Estimates, from a fitted model

For each compound: ML-estimated index of refraction; ML-estimated incompressibility [GPa]; ML-estimated formation enthalpy [eV/atom]
K₄Ni₇P₆O₂₄ = 1.7 69 -2.17
K₂NaFeF₆ = 1.4 46 -2.93
Ca3Mn2Sn2Br3F15 = 1.5 42 -2.97
Cr₂Se₄O₁₁ = 1.9 35 -1.31
YLaV₂O₈ = 2.0 110 -3.17
Ba3CaN2O15Zr3 = 1.9 90 -2.85
ZnCoS2O8 = 1.7 70 -1.61
Ca₂Tl₂S₃O₁₂ (space group P2₁3, no. 198) = 1.7 37 -2.02
BeGaSiO₄(OH) = 1.7 130 -2.56
Rb2Zn2Cr3O12 = 1.9 29 -1.86
CeGe₂SO₉ = 1.7 59 -2.18
KFeTi₃O₈ = 2.2 110 -2.85
Sr₃Al₂(SH)₁₂ = 1.9 24 -0.89
KBa₁₂Hf₆NbO₂₇ = 2.0 100 -3.40
Ca₀.₃₁₅Cd₀.₀₃₅Sr₀.₃₃Ba₀.₃₂Cl₂ = 1.7 31 -2.79
RbCdI3 = 2.0 15 -1.13